A fitted model's guesses for possibly hypothetical materials.

When amorphous Ga2O3-doped SiO2 (10.5 mol% Ga2O3) is calculated with ML-r²SCAN+rVV10 (remark: a learned potential made the glass), the mean bond length is 1.656 Å.